At the ML-r2SCAN with HSE06's shift level, amorphous silicon tantalum oxynitride (Ta/(Si+Ta) = 0.07, N/(N+O) = 0.22) (remark: a learned potential made the glass; this method failed a lab check) shows a predicted Tauc gap of 4.50 eV.
At the ML-r2SCAN+rVV10 with HSE06 band edges level, Ga(010) on MoO3(100) (molybdite structure) shows an electron barrier of 0.28 eV.
According to ML-r2SCAN+rVV10 with HSE06 band edges, Pbcn W2C(101) on I-42d ZnSnSb2(110) (remark: this method failed a lab check) has an electron barrier of 0.27 eV.
At the ML model of the study of a defect (r2SCAN, against HSE06's band edges) level, F on O's site in Ti2SnO6 (P-31m) (remark: further charges may be stable) shows a defect's formation energy in mid-gap, under the growth that favours it of -1.13 eV.
According to ML-HSE06 + spin-orbit coupling, InAs/In0.9375Ga0.0625As0.3125P0.6875 on Zn0.8125Mg0.1875Te(001) (remark: this method failed a lab check) has an electron barrier from the first layer into the second of 0.31 eV.
At the ML-HSE06 + spin-orbit coupling level, the In0.5Ga0.5P/In0.5Al0.5As heterojunction on a (001) GaAs substrate (remark: this method failed a lab check) shows an electron barrier from the first layer into the second of -0.05 eV.
According to an ML model of a dielectric-dependent hybrid + spin-orbit coupling, the SrZrO3/NaSbO3 heterojunction on a (001) KTaO3 substrate (remark: this method failed a lab check) has a hole barrier from the first layer into the second of 0.17 eV.
According to ML-r2SCAN, Mn3ZnSe4 (#31) (temperature: 300) has a mean lattice thermal conductivity with one isotope of each element at 300 K by the Boltzmann equation in r2SCAN of 8.1 W/(m K).